Estimates, from a fitted model

Columns: ML-estimated room-temperature thermal conductivity [W/(m K)]; ML-estimated enthalpy of formation [eV/atom]; ML-estimated bulk modulus [GPa]; ML-estimated H_V [gigapascals]
K₂As₃: 1.23 -0.46 18.7 1.61
LaIn₄GaCd₂O₁₁: 3.42 -2.08 161 7.7
nickel dioxide (NiO₂): 61 -0.77 75 10.9
Co6Ni3H2O13: 5.3 -1.31 187 9.8
Zn₀.₈₂Mg₀.₁₈Se: 4.33 -0.98 62 1.64
SrK₄(BO₃)₂: 1.48 -2.49 45.2 2.66
Na₀.₃Cs₀.₇I: 0.57 -1.71 12.6 0.229
Cu₃TaS₂.₉Se₁.₁ (space group P-43m): 2.95 -0.69 45.6 3.14
Mg₃I₂O₂F₄: 2.01 -2.50 55 3.63
SrPPbS₃F: 0.75 -1.48 35.3 1.66
ZnSnP₁.₇₅As₀.₂₅: 3.75 -0.30 69 6.1
Li₂Pd₃Bi₄O₁₂: 1.91 -1.16 75 4.55
NdAg₄P₂: 13.4 -0.45 85 2.45
LaAgO₂: 4.75 -2.40 94 3.76
Mn₃Si₂S₆: 2.93 -0.94 42.8 2.83
Nb₂PdS₆: 13.0 -0.90 51 2.94